Rough figures, taken from calculations and perturbed at random

compound, symmetry, case, method, remark, result
α-Ge, -, Al substituting for Ge and interstitial F side by side, approximate HSE06, -, complex binding energy with E_F at the conduction band's bottom 0.26 eV
wurtzite GaN, -, interstitial Li adjacent to Cd on the Ga sublattice, approximate HSE06, -, Fermi-level-dependent binding energy at the conduction band's bottom 0.66 eV
4H-SiC, P63mc, P on the C site beside N replacing a C atom, approximate HSE06, -, binding energy (positive if they attract) (between neutral defects) 0.58 eV
hexagonal La2O3, -, first-neighbour pair formed by the Sr-on-La substitution and Sr on the La sublattice, approximate HSE06, the host may rearrange around Sr_La–Sr_La(0), neutral-state association energy 1.06 eV
orthorhombic Si2N2O, -, P on Si's site next to interstitial H, approximate HSE06, -, binding energy (positive if they attract) (P_Si(-1) + H_i(-1) → P_Si–H_i(-2)) 0.56 eV
bulk 2H-WSe2, -, Cl_Se-V_W complex, approximate HSE06, at or just beyond a band edge in HSE06, (+1/0) level measured from the valence band maximum 0.37 eV
bixbyite In2O3, Ia-3, nearest-neighbor pair of the oxygen vacancy and substitutional carbon on the oxygen sublattice, approximate HSE06, C_O–v_O(+6) may not be converged; the host may rearrange around C_O(+4), binding energy (positive if they attract) (C_O(+4) + v_O(+2) → C_O–v_O(+6)) -1.78 eV
monoclinic HfO2, -, nearest-neighbor pair of a vacant Hf site and F on the O site, approximate HSE06, the host may rearrange around F_O–v_Hf(0); the host may rearrange around v_Hf(-1), reaction energy gain for F_O(+1) + v_Hf(-1) → F_O–v_Hf(0) 1.02 eV
beta-Ga2O3, C2/m, substitutional Fe on the Ga sublattice beside C in place of one O atom, approximate HSE06, -, 0/-1 charge-state transition energy above the VBM 3.4 eV
silicon, -, "nearest-neighbor pair of an extra, interstitial hydrogen atom and an Ag_Si substitution", approximate HSE06, at or just beyond a band edge in HSE06, E(+2/+1) − E_VBM -0.49 eV
wurtzite AlN, -, Ti_Al substitutional defect and the Zn-on-Al substitution side by side, approximate HSE06, -, transition level below conduction band (+1/0) 4.92 eV
HfZrO4, Pc, "complex of an Y atom occupying a Hf site and a vacant O site, an ordered alloy", approximate HSE06, -, E(-1/-3) − E_VBM 5.22 eV
fluorite CaF2, -, single Na atom replacing Ca next to the Na-on-Ca substitution, approximate HSE06, -, transition level above valence band (-1/-2) 1.72 eV
monoclinic ZrO2, P21/c, nearest-neighbor pair of tantalum on the zirconium site and strontium in place of one zirconium atom, approximate HSE06, the host may rearrange around Sr_Zr–Ta_Zr(+1), location of ε(+1/-1) above the valence band edge 1.17 eV
alpha-Al2O3, -, Ti_Al-H_i complex, approximate HSE06, -, +2/+1 ionization level above the VBM 3.4 eV
zincite (ZnO), -, vacancy of O next to interstitial H, approximate HSE06, the atom fills the vacancy, "complex binding energy, v_O(0) + H_i(+1) → v_O–H_i(+1) 0.66 eV"
rhombohedral LaAlO3, R-3c, substitutional Sr on the La site directly beside one Sr atom in place of a host La atom, approximate HSE06, -, Fermi-level-dependent binding energy at the conduction band's bottom -0.42 eV
diamond (C), -, germanium substituting for carbon paired with a C_i interstitial, approximate HSE06, -, binding energy (positive if they attract) (Ge_C(0) + C_i(+1) → Ge_C–C_i(+1)) 0.94 eV
quartz (SiO2), P3221, complex of As on the Si site and C substituting for O, approximate HSE06, As_Si–C_O can rearrange into a lower defect, "complex binding energy, As_Si(-1) + C_O(0) → As_Si–C_O(-1) 2.48 eV"